A fitted model's guesses for real and hypothetical materials:

* Y3MgZn4 (space group No. 123), (111) slab: ML-PBEsol γ_surf 1.28 J/m^2